# Values estimated by a neural network for possibly hypothetical materials (not calculations)

We ran ML-DFT (r2SCAN) on La₄Ni₂Sn₅ (space group #12) and found that its formation energy is -0.75 eV/atom.